a-In20Se40Te40 was studied in ML-r2SCAN+rVV10 (remark: a learned potential made the glass), where its ρ equals 5.50 g/cm^3.
Within ML-r2SCAN+D3, a-Si31Ge5S64 (remark: a learned potential made the glass) is found to have an estimated electronic gap not counting tail states of 2.83 eV.
the β-(InxGa1−x)2O3 (x = 0.125)/β-(AlxIn1−x)2O3 (x = 0.75) heterojunction, pseudomorphic on β-Al1.25In0.25Ga0.5O3(−201) was studied in an ML model of a dielectric-dependent hybrid with spin–orbit coupling (remark: this method failed a lab check), where its valence band step from β-Al1.5In0.5O3 to β-In0.25Ga1.75O3 equals 0.19 eV.
a-As24Si16Te60 was studied in ML-r2SCAN+rVV10 (remark: a learned potential made the glass), where its modulus of elasticity in tension equals 18.0 GPa.